Surrogate-model predictions

Within ML-estimated HSE06, Ga on Ge's site next to interstitial K in diamond-cubic Ge (space group Fd-3m) is found to have a binding energy (positive if they attract) (Fermi level at mid-gap) of 0.42 eV.
The O-Cu pair (O$_\text{Se}$–Cu$_\text{W}$) in 2H-tungsten(IV) selenide was studied in estimated HSE06, where its binding energy (positive if they attract) (Fermi level at mid-gap) equals 0.36 eV.
The F-Zr pair (F$_\text{i}$–Zr$_\text{Cu}$) in cuprite (dicopper oxide) was studied in ML-HSE06, where its binding energy (positive if they attract) (between neutral defects) equals 2.54 eV.
Within ML-estimated HSE06, the F-Al pair (F$_\text{Si}$–Al$_\text{Si}$) in 3C-carborundum is found to have a binding energy (positive if they attract) (Fermi level at the conduction band's bottom) of 0.37 eV.